KYSnTe2 (I-42d) was studied in ML-HSE06 with spin-orbit coupling where it matters, averaged at 300 K, over all directions, where its average effective mass of holes with the HSE06 hybrid functional equals 0.297 m₀.
I₆K₄Mg (#167) was studied in ML-r2SCAN+rVV10, where its hole effective mass m_h* equals 3.23 m₀.
H₂HfO₁₄P₄Rb₂ (#2) was studied in ML-r2SCAN, where its hole effective mass m_h* equals 16.6 m₀.
Within ML-r2SCAN+rVV10, Cs4Rb2Te3I12Br6 (C2/m) is found to have a hole effective mass m_h* of 1.36 m₀.